Predictions of a model fitted to DFT (not simulated directly)

We ran ML-r²SCANh on Ag3SiSe3 (R-3) and found that its electronic permittivity is 7.53.

When ordered W0.5Mo0.5O3 (P-1) is calculated with ML-r2SCAN meta-GGA, the electronic permittivity is 5.69.

We ran ML-r2SCAN meta-GGA on AlP3O9 (Cc) and found that its electronic permittivity is 2.49.

When BaZn2O3 (Pbcm) is calculated with ML-r2SCAN meta-GGA, the electronic permittivity by r2SCAN is 4.09.

We ran ML-HSE06 hybrid DFT on PdLi6C4O4 (P21/m) and found that its electronic permittivity is 3.44.

When Sn2GeO6 (P321) is calculated with ML-r2SCAN meta-GGA, the electronic permittivity is 4.19.

We ran ML-r²SCAN+U and HSE06 on the barium iron tantalum oxide Ba3FeTaO7 (I4mm) and found that its electronic permittivity is 4.36.

When the barium nickel aluminum oxide Ba2NiAl2O6 (R3) is calculated with ML-HSE06 hybrid DFT, the electronic permittivity is 3.25.